Estimates, from a fitted model

compound | ML-estimated band gap [eV]
CuF₆KZn is 3.22
Er₃HfInS₈ is 1.82
Ba₆BiB₃Se₁₂ is 1.95
B₂C₁₆F₂H₈S₂ (P2₁/c) is 2.41
K0.92Rb0.08Br is 7.08
Cu₂HgGeSe₃S is 0.95
In0.53Ga0.37Al0.1As0.9P0.1 is 1.07
In8S1.69Te13.31 is 1.00
NaCdCO3Br is 4.49
RbSrSbS₃ is 2.36
FeI₁.₈Cl₀.₂ is 4.29
AgNdTiS₄ is 1.03
SnO5 is 2.98
NaVSe₂ is 0.77
Cl6Cs2LaLi is 7.42
AlAs₀.₇₂Bi₀.₂₈ is 1.36